These calculated values have been blurred a little, so none is exact.

Modelling a KNbO3/Ag0.5K0.5TaO3 heterostructure on a (001) K0.5Ag0.5TaO3 substrate with approximate dielectric-dependent hybrid + SOC, one finds that the VBM of KNbO3 relative to K0.5Ag0.5TaO3 is -0.2 eV.
According to approximate HSE06 + SOC, the VBM of ZnS0.3125Se0.5Te0.1875 relative to AlAs0.75P0.1875Sb0.0625 for ZnS0.3125Se0.5Te0.1875/AlAs0.75P0.1875Sb0.0625 on Ge(110) equals about -0.29 eV.
Estimated CBM of MgS relative to Zn0.875Mg0.125Se for a Mg0.125Zn0.875Se/MgS heterostructure on a (001) GaAs substrate (approximate HSE06 + SOC): 0.55 eV.
Applied to Ti5Si4(001) deposited on HgCdTe2(001) [zincblende (100)] (remark: this method failed a lab check: a barrier's change between two metals on one substrate), approximate r2SCAN+rVV10 with HSE06 band edges gives the electron barrier height as about 0.07 eV.
Within approximate DFT (r2SCAN), the E(d = 3.74 Å) − E(nearest pair) for q = 0 (lowest found) for Ca on Ga's site next to S on N's site in wurtzite GaN (P63mc) comes to -0.02 eV.
The predicted energy change on moving the impurity from bulk germanium to the interface for Bi in place of Ge or Si at the interface of Ge on Si(110) (1.59×10¹⁴ per cm²), using approximate DFT (r2SCAN), is 0.01 eV.
In approximate hybrid DFT (HSE06), the charge-state transition level (+/0) under the CBM associated with a tin–magnesium defect pair (Sn_C–Mg_C) in cubic diamond (C) is about 4.7 eV.
The value we adopt for the approximate r2SCAN with HSE06 band edges electron barrier height of the TaPd2/AlGaN2(0001) contact (remark: this method failed its lab check) is 0.9 eV.
The CBM of PtSTe relative to PtTe2 that approximate r2SCAN+rVV10 with HSE06 band edges assigns to PtSTe on PtTe2 is -0.4 eV.
For the electron barrier height of the SnP3/AlN(10-10) contact (remark: this method failed its lab check), approximate r2SCAN with HSE06 band edges yields 2.94 eV.
Property: electron barrier height; system: Cu on BeTe(001) (remark: this method failed a lab check: a barrier's change between two contacts on one III–V crystal; this method failed a lab check: a barrier's change between two nitrides or other such compounds on Si or Ge); approximate r2SCAN with HSE06 band edges value: about 2.05 eV.
Approximate r2SCAN+rVV10 with HSE06 band edges predicts the electron barrier height for the interface between Al(111) and SnO2(101) to be 0.0 eV.
Estimated binding energy (neutral pair from neutral constituents, positive = bound) for a boron–gold defect pair (B_Si–Au_Si) in c-Si (approximate hybrid DFT (HSE06)): 1.06 eV.
As for N on O's site next to Y on Zr's site in ZrSiO4 (I41/amd), the binding energy (N_O⁰ + Y_Zr⁻ → (N_O-Y_Zr)⁻, positive = bound) with approximate hybrid DFT (HSE06) comes out at about 0.20 eV.
